AlOF in Pmn21 by ML-r2SCAN+U -> energy of zero-point lattice vibrations 83 meV atom⁻¹
Zn3BeS4 in P-43m by ML-r2SCAN+rVV10 -> energy of zero-point lattice vibrations 48 meV atom⁻¹
orthorhombic iron cobalt arsenide FeCoAs2 in #31 by ML-r2SCAN+rVV10 -> energy of zero-point lattice vibrations 39 meV atom⁻¹
triclinic CuNbO3F in #2 by ML-DFT-r2SCAN -> energy of zero-point lattice vibrations 66 meV atom⁻¹
Mg2FeP2O6 in C2/m by ML-r2SCAN+U -> energy of zero-point lattice vibrations 81 meV atom⁻¹
trigonal GaSiS3 in #162 by ML-r2SCAN+rVV10 -> energy of zero-point lattice vibrations 48 meV atom⁻¹
monoclinic Ag2CdGeTeS3 in #8 by ML-r2SCAN+rVV10 -> energy of zero-point lattice vibrations 30 meV atom⁻¹
monoclinic Cu2HgSiTe2Se2 in #5 by ML-r2SCAN+rVV10 -> energy of zero-point lattice vibrations 27 meV atom⁻¹
Bi2GeO4 in R-3m by ML-r2SCAN+rVV10 -> energy of zero-point lattice vibrations 47 meV atom⁻¹
AgInTa2O8 in C2/c by ML-DFT-r2SCAN -> energy of zero-point lattice vibrations 66 meV atom⁻¹
cubic PdPt3 intermetallic in #221 by ML-DFT-r2SCAN -> energy of zero-point lattice vibrations 22 meV atom⁻¹
rhombohedral NaBa3TeO6 in #167 by ML-DFT-r2SCAN -> energy of zero-point lattice vibrations 45 meV atom⁻¹
monoclinic Ca5GeO6 in #12 by ML-r2SCAN+U -> energy of zero-point lattice vibrations 52 meV atom⁻¹
monoclinic magnesium hafnium sulfide MgHf2S6 in #12 by ML-r2SCAN+U+rVV10 -> energy of zero-point lattice vibrations 41 meV atom⁻¹
tetragonal magnesium titanium oxide MgTi4O9 in #85 by ML-DFT-r2SCAN -> energy of zero-point lattice vibrations 75 meV atom⁻¹
triclinic magnesium aluminum iron fluoride MgAlFe2F11 in #2 by ML-r2SCAN+U -> energy of zero-point lattice vibrations 60 meV atom⁻¹
rhombohedral thallium lutetium selenide TlLuSe2 in #166 by ML-r2SCAN+rVV10 -> energy of zero-point lattice vibrations 19 meV atom⁻¹
orthorhombic NiCu3 intermetallic in #65 by ML-DFT-r2SCAN -> energy of zero-point lattice vibrations 35 meV atom⁻¹
SrYCuSe3 in Cmcm by ML-r2SCAN+rVV10 -> energy of zero-point lattice vibrations 24 meV atom⁻¹
tetragonal niobium chromium bismuth oxide Nb3CrBi4O16 in #109 by ML-r2SCAN+U -> energy of zero-point lattice vibrations 61 meV atom⁻¹
triclinic magnesium manganese zinc telluride Mg2MnZn3Te6 in #2 by ML-DFT-r2SCAN -> energy of zero-point lattice vibrations 25 meV atom⁻¹
rhombohedral Cd2MnB6O12 in #148 by ML-r2SCAN+U -> energy of zero-point lattice vibrations 109 meV atom⁻¹
monoclinic ordered LiLa2Ta0.75Nb0.25O6 in #14 by ML-DFT-r2SCAN -> energy of zero-point lattice vibrations 60 meV atom⁻¹
CaMg2VO4 in R-3m by ML-r2SCAN+U -> energy of zero-point lattice vibrations 67 meV atom⁻¹
hexagonal cobalt rhodium sulfide Co7Rh7S2 in #187 by ML-DFT-r2SCAN -> energy of zero-point lattice vibrations 35 meV atom⁻¹
rhombohedral Bi6SO12 in #148 by ML-DFT-r2SCAN -> energy of zero-point lattice vibrations 56 meV atom⁻¹
YOCl in R3 by ML-DFT-r2SCAN -> energy of zero-point lattice vibrations 48 meV atom⁻¹
monoclinic InSbF6 in #11 by ML-DFT-r2SCAN -> energy of zero-point lattice vibrations 45 meV atom⁻¹
K2SiAs2 in Ibam by ML-r2SCAN+rVV10 -> energy of zero-point lattice vibrations 30 meV atom⁻¹
SrAgSeF in P4/nmm by ML-DFT-r2SCAN -> energy of zero-point lattice vibrations 27 meV atom⁻¹
rhombohedral ordered Mg0.5Cd0.5TiO3 in #146 by ML-DFT-r2SCAN -> energy of zero-point lattice vibrations 69 meV atom⁻¹
tetragonal MnCo4 intermetallic in #87 by ML-DFT-r2SCAN -> energy of zero-point lattice vibrations 38 meV atom⁻¹